Q: What does ML-r2SCAN give for amorphous MgSiTiOxNy (Mg:Si:Ti = 56:37:7, O:N = 64:36) (remark: a learned potential made the glass)?
A: The per-atom formation energy is -2.24 eV atom⁻¹.

Q: What does ML-r²SCAN+rVV10 with HSE06 band edges give for Fm-3m TiC(100) on I41/a BaWO4(001) (remark: this method failed a lab check)?
A: The n-type barrier height is 2.07 eV.

Q: What does ML-r²SCAN and r²SCAN+rVV10 give for Fe4Sn4Ge8Bi2O33 in Cc?
A: The static dielectric constant is 15.2.

Q: What does ML-r²SCAN+rVV10 with HSE06 band edges give for Mn on Pt's site in PtSe2 in P-3m1 (in the growth that favours it most) (remark: further charges may be stable)?
A: The formation energy for EF in the middle of the band gap is 0.09 eV.

Task: estimate the ML-r2SCAN result for Se16 Ti3 V9 in P6_3/m.
Answer: average linear thermal expansivity at T = 300 K 12.4 10⁻⁶/K

Q: What does ML-r²SCAN+rVV10 give for Ag1 Br4 Rb1 Zn1 in P2_1/m?
A: The average electron effective mass is 0.36 m_0.

Q: What does ML-r2SCAN give for the (10-11) surface of NbNiZn in P63/mmc?
A: The E_surf is 2.22 J m⁻².

Q: What does ML-r²SCAN+rVV10 with HSE06 band edges give for Fe(110)/1L MoSSe (S side down) (remark: this method failed a lab check)?
A: The n-type barrier height is 0.63 eV.

Q: What does ML-r²SCAN with HSE06 band edges give for Nb3Os on H-terminated diamond(001) (remark: this method failed a lab check)?
A: The n-type barrier height is 4.43 eV.

Q: What does ML-r²SCAN with HSE06 band edges give for Sn on N's site in CdGeN2 in I-42d (remark: further charges may be stable)?
A: The (+/0) donor level above the valence band is 1.55 eV.

Task: estimate the ML model of a learned potential result for amorphous Si0.1As0.09S0.81.
Answer: density (d) 2.06 g cm⁻³

Q: What does ML-r²SCAN+U+rVV10 give for Ni1 O4 Y2 in Cmce?
A: The predicted bandgap is 2.62 eV.

Task: estimate the ML-r²SCAN+rVV10 result for LaNi2(100) on PtAs2(100) (remark: this method failed a lab check).
Answer: separation work 2.76 J m⁻²

Q: What does ML-r2SCAN give for a Bi3 Sc1(100) slab in I4/mmm?
A: The E_vac − EF is 4.06 eV.

Task: estimate the ML-r²SCAN+rVV10 result for amorphous Al79Hf21 oxynitride with 17% N (remark: a learned potential made the glass).
Answer: energy of formation ΔEf -2.97 eV atom⁻¹

Q: What does ML-r²SCAN+rVV10 give for O2S3 in P1?
A: The ΔHf is -0.57 eV atom⁻¹.

Q: What does ML-r2SCAN give for O9 Sm1 Ta3 in P2_1/m?
A: The optical dielectric constant calculated with r2SCAN is 4.85.

Q: What does ML-HSE06 give for C14H18Cl2N2Pd in P-1?
A: The predicted bandgap is 3.83 eV.

Task: estimate the ML-r²SCAN+rVV10 result for amorphous Ge0.12Sb0.18Te0.24S0.46 (remark: a learned potential made the glass).
Answer: energy of formation ΔEf -0.14 eV atom⁻¹

Q: What does ML-r2SCAN give for the (013) surface of Co3Pt3Se2 in Pmmm?
A: The E_vac − EF is 4.80 eV.

Q: What does ML-r2SCAN give for a La1 Mo1 N3(010) slab in Pca2_1?
A: The E_surf is 1.07 J m⁻².

Q: What does ML-r2SCAN give for Ag5 Al1 S4 in Pc?
A: The optical dielectric constant calculated with r2SCAN is 7.44.

Q: What does ML-r²SCAN+rVV10 give for WC(10-11) on MgAg(111) (remark: this method failed a lab check)?
A: The separation work is 2.70 J m⁻².

Task: estimate the ML-r2SCAN result for As1 Ga2 Pd2 Sb1 in P4mm.
Answer: ΔHf -0.34 eV atom⁻¹

Task: estimate the ML-r²SCAN+rVV10 result for Co3 Te4 Zn1 in I-42m.
Answer: shear modulus 22.0 GPa

Task: estimate the ML-HSE06 result for Ba3 Ca6 F28 Mg1 Sr4 in P1.
Answer: predicted bandgap 8.81 eV

Q: What does ML-r²SCAN+rVV10 with HSE06 band edges give for F on the Se site (FSe) in Cs1 Se3 Sn1 in P-1 (remark: further charges may be stable)?
A: The (+/0) donor level above the valence band is 1.33 eV.

Q: What does ML-r2SCAN give for (Gd,Tc)Ox-inserted amorphous SiO2/HfO2 (inserted cations: 50% Gd, 50% Tc) (remark: a learned potential made the glass; this method failed a lab check; the HfO2 is largely crystalline)?
A: The ΔVt is -0.319 V.

Task: estimate the ML-HSE06 result for a Ta self-interstitial (Ta_i) in nickel tantalate in C2/m (remark: further charges may be stable).
Answer: (+/0) donor level above the valence band 3.84 eV

Task: estimate the ML-r²SCAN+rVV10 result for Fm-3m CaTe(100) on P42/mnm TiO2(100), fit 3 (remark: this method failed a lab check).
Answer: separation work 0.54 J m⁻²

Task: estimate the ML-r²SCAN+D3 result for amorphous Bi0.84Sb0.16 (remark: a learned potential made the glass).
Answer: per-atom formation energy -0.26 eV atom⁻¹

Task: estimate the ML model of the study of a defect (r²SCAN, against HSE06's band edges) result for interstitial H in Hf2GeSiO8 in I-4 (remark: further charges may be stable).
Answer: defect formation energy (DFE) with EF at the center of the band gap, under defect-favoring growth conditions 1.48 eV